# Learned estimates of DFT results for known or invented materials (not simulated directly)

Crystal & Space group & Method & Enthalpy of formation [eV atom⁻¹] \\
\hline
rhombohedral CaCu4Zn8 & R-3c & ML-r2SCAN & -0.2 \\
cubic Zr16Co17Sb16 & I-43m & ML-r2SCAN & -0.6 \\